Task: estimate the ML-r2SCAN+rVV10 result for Nb (110) deposited on WS2 (0001).
Answer: shortest distance across the interface 2.5 Å

Q: What does ML-r2SCAN+rVV10 give for As2Te3 (201) deposited on SrWO4 (001)?
A: The shortest distance across the interface is 3.1 Å.

Task: estimate the ML-r2SCAN+rVV10 result for MoN (10-10) deposited on ZnGeAs2 (110), coincidence cell 2.
Answer: shortest distance across the interface 2.0 Å

Q: What does ML-r2SCAN+rVV10 give for YB6 (110) deposited on hexagonal CuAlO2 (10-10)?
A: The shortest distance across the interface is 1.5 Å.

Task: estimate the ML-r2SCAN+rVV10 result for cubic SrZrO3 (100) deposited on RbHoSe2 (10-14).
Answer: shortest distance across the interface 2.2 Å

Q: What does ML-r2SCAN+rVV10 give for La2SiO5 (100) deposited on HfS2 (0001)?
A: The shortest distance across the interface is 3.1 Å.

Task: estimate the ML-r2SCAN+rVV10 result for ZnO (0001)A deposited on SrMg2N2 (0001).
Answer: shortest distance across the interface 1.9 Å

Q: What does ML-r2SCAN+rVV10 give for LaMg3 (110) deposited on Sc4C3 (100)?
A: The shortest distance across the interface is 2.2 Å.